Estimates for ideal, clean interfaces

ML-predicted r²SCAN+rVV10 gives I4/m Hf5Te4(110) on Fm-3m Ag(111) an ideal work of separation of 1.29 J/m².

ML-predicted r²SCAN+rVV10 predicts that PrHg(100) with an AuSn(0001) overlayer has an ideal work of separation of 3 J/m².

ML-predicted r²SCAN+rVV10 predicts that monoclinic BiVO4(11-1) with an In(110) overlayer (remark: this method failed a lab check: work of separation) has an ideal work of separation of 0.61 J/m².

ML-predicted r²SCAN+rVV10 predicts that I41/amd YSi2(101) on R-3m RbLuS2(10-11) (remark: this method failed a lab check: work of separation) has an ideal work of separation of 0.79 J/m².